Output of a DFT surrogate:

Calculations on Se$_{\mathrm{i}}$ in CsDyMgSe$_{3}$ (cesium dysprosium magnesium selenide) (Cmcm, orthorhombic) with ML-HSE (remark: further charges may be stable; 4f levels left out) yield a (+1/0) level relative to the valence band maximum of 0.51 eV.
With ML-r²SCAN+U+rVV10, we obtain for HfFeCoSnO6 (Pba2) a m$_{e}$* of 6.9 m_0.
With ML-r²SCAN+rVV10, we obtain for BeHg$_{3}$Bi$_{4}$As$_{4}$ (beryllium mercury bismuth arsenide) (P$\bar{1}$, triclinic) a B$_{0}$ of 30.7 GPa.
With ML-r²SCAN, we obtain for the La-Fe-Zn compound LaFeZn$_{2}$ (Cmcm, orthorhombic) a Drude plasma energy ħΩ_p of 2.84 eV.
With ML-r²SCAN with HSE06 band edges, we obtain for Pt on O's site in MoPo2O7 (Pmn21) (in the growth that favours it most) (remark: further charges may be stable) a defect formation enthalpy with the Fermi energy at midgap of 2.50 eV.
Calculations on a-Al$_{0.56}$Si$_{0.36}$La$_{0.08}$O$_{x}$N$_{y}$ (N/(N+O) = 0.28) with an ML model of a learned potential yield a mass density ρ$_{m}$ of 3.24 g/cm^3.
Calculations on a-Si$_{0.51}$Ca$_{0.49}$O$_{x}$N$_{y}$ (N/(N+O) = 0.52) with ML-r²SCAN+rVV10 (remark: a learned potential made the glass) yield an E of 110 GPa.
With ML-r²SCAN+rVV10 with HSE06 band edges, we obtain for rhombohedral Sb(01$\bar{1}$5) on orthorhombic CaB$_{2}$O$_{4}$(101) (remark: this method failed a lab check) an n-type Schottky barrier of 3.05 eV.
Calculations on the PbTiO$_{3}$/SrZrO$_{3}$ heterojunction, (001) orientation, at the in-plane lattice constant of KTa$_{0.5}$Nb$_{0.5}$O$_{3}$ with an ML model of a dielectric-dependent hybrid + spin-orbit coupling (remark: this method failed a lab check) yield a barrier height for holes going from PbTiO$_{3}$ to SrZrO$_{3}$ of 1.54 eV.
Calculations on the Mn-Ir-Pd-Zr compound Mn$_{2}$Ir$_{3}$PdZr (Cmmm, orthorhombic) with ML-r²SCAN yield a B$_{0}$ of 208 GPa.
With ML-r²SCAN, we obtain for the V-Ni-Pd compound V$_{3}$Ni$_{3}$Pd$_{2}$ (Immm, orthorhombic) a Drude plasma energy ħΩ_p of 2.91 eV.
Calculations on hexagonal Ta$_{3}$AlC$_{2}$(0001) on perovskite YScO$_{3}$(110) with ML-r²SCAN+rVV10 with HSE06 band edges (remark: this method failed a lab check) yield an n-type Schottky barrier of 2.21 eV.